# Neural-network predictions for real and hypothetical materials

* AuAgY2O4 (P-6m2), Cl_O defect: ML-HSE06 (remark: further charges may be stable) trap level E_t − E_v (+1/0) 2.36 eV
* BeZr2B3(22-49) (R-3): ML-r2SCAN+rVV10 surface energy γ 3.25 J/m^2
* BaZn2Sb2O8 (P2_1/c), Ba_Zn defect, under the most favorable growth conditions for the defect: ML-r2SCAN with HSE06 band edges (remark: further charges may be stable) formation energy (E_F = E_g/2) 1.92 eV
* Hf4K2Ge2TeO16 (P321): ML-r2SCAN shear modulus μ 39.5 GPa
* Si(111)/ZrH interface, with interfacial Zr: ML-r2SCAN with HSE06 band edges (remark: this method failed a lab check) electron barrier height 0.27 eV
* Co2CaSb2O8 (Cmce): ML-r2SCAN+U hole effective mass m_h* 7.9 mₑ
* C8Li10O6N2 (P-1): ML-r2SCAN+rVV10 hole effective mass m_h* 5.7 mₑ
* Immm Na2PtO2(001) on a Pm-3m BaSnO3(110) substrate, lattice match 3: ML-r2SCAN+rVV10 (remark: this method failed a lab check) W_sep 0.89 J/m^2
* Sr16H18O8Zn (C2): ML-HSE06 predicted electronic band gap 4.37 eV
* In0.75Ga0.25As0.3125P0.125Sb0.5625/GaSb on GaSb(001): ML-HSE06 + SOC (remark: this method failed a lab check) valence-band offset (In0.75Ga0.25As0.3125P0.125Sb0.5625 minus GaSb) -0.15 eV
* La2BaH7 (I4/mmm): ML-r2SCAN Drude plasma frequency 2.52 eV
* Al0.7B0.3O1.5/4H-SiC interface: ML-r2SCAN with hybrid band edges (remark: a learned potential made the glass; this method failed a lab check) conduction-band offset (Al0.7B0.3O1.5 minus 4H-SiC) 1.51 eV
* melt-quenched amorphous Al23.4B10.9Ti4.7O60.9: ML-r2SCAN+rVV10 (remark: a learned potential made the glass) Young's modulus E 121 GPa
* Sn2Ni2Sb (P2_1/m): ML-r2SCAN predicted electronic band gap 0.00 eV
* melt-quenched amorphous B23.2Bi8.5W5.2O63.1: ML-r2SCAN+rVV10 (remark: a learned potential made the glass) mass density (ρ) 4.84 g/cm³
* Ga2Al (P4/mmm), (112) surface: ML-r2SCAN surface energy γ 0.60 J/m^2